Estimated by a model fitted to DFT

Formula	Method	Remark	Interfacial cleavage energy [J m⁻²]
Ni(111) on BN(110) (zinc blende structure)	ML-r2SCAN+rVV10	this method failed its lab check	2.12